Surrogate-model predictions

ML-predicted r²SCAN+rVV10 run on orthorhombic Ni2Si(001) on trigonal BaMg2Sb2(10-11) (remark: this method failed a lab check: work of separation) finished: work of separation = 1.52 J/m²
ML-predicted r²SCAN+rVV10 run on P42/mbc SeO2(100) on P-3m1 ZrS2(0001) finished: work of separation = 0.19 J/m²
ML-predicted r²SCAN+rVV10 run on R-3m TlBiTe2(0001) on R-3c Al2O3(01-12) finished: work of separation = 0.4 J/m²
ML-predicted r²SCAN+rVV10 run on LiYF4(112)–Ti(0001) interface (remark: this method failed a lab check: a work of adhesion's change between two substrates) finished: work of separation = 1.09 J/m²